Estimated by a model fitted to DFT

WS<sub>2</sub>(0001)/Ge<sub>4</sub>As<sub>2</sub>Te<sub>7</sub>(0001) interface by surrogate r2SCAN+rVV10 => ideal work of separation 0.29 J/m²
KMgF<sub>3</sub>(100)/CdF<sub>2</sub>(111) interface by surrogate r2SCAN+rVV10 => ideal work of separation 0.53 J/m²
FeRh(110)/Pa(101) interface by surrogate r2SCAN+rVV10 => ideal work of separation 4.01 J/m²
Li(110) bonded to TiO2-ended cubic perovskite-structured BaTiO<sub>3</sub>(001) by surrogate r2SCAN+rVV10 (remark: this method failed a lab check: a work of adhesion's change between two substrates) => ideal work of separation 2.2 J/m²
Fm-3m La(100) on Im-3m Ir3Ge7(100) by surrogate r2SCAN+rVV10 => ideal work of separation 3.04 J/m²
Im-3m V(110) on Pbcn MgNb2O6(100) by surrogate r2SCAN+rVV10 (remark: this method failed a lab check: work of separation) => ideal work of separation 2.75 J/m²
Pm-3m HfRu(110) on Pm-3m Cu3Au(110) by surrogate r2SCAN+rVV10 => ideal work of separation 3.74 J/m²
Be(10-10)/Te<sub>2</sub>O<sub>5</sub>(001) interface by surrogate r2SCAN+rVV10 (remark: this method failed a lab check: work of separation) => ideal work of separation 2.08 J/m²
Ta(110) bonded to rock salt-structured VC(110) by surrogate r2SCAN+rVV10 (remark: this method has passed no lab check, and failed one on pairs that react) => ideal work of separation 5.71 J/m²
Pm-3m LuPd(110) on Pnma LaLuO3(001) by surrogate r2SCAN+rVV10 (remark: this method failed a lab check: work of separation) => ideal work of separation 2.15 J/m²
Ti(0001) bonded to FeSi-structured CoSi(001) by surrogate r2SCAN+rVV10 (remark: this method has passed no lab check, and failed one on pairs that react) => ideal work of separation 4.62 J/m²
Sr(111) bonded to scheelite-structured CaMoO<sub>4</sub>(001) by surrogate r2SCAN+rVV10 (remark: this method failed a lab check: a work of adhesion's change between two substrates) => ideal work of separation 1.14 J/m²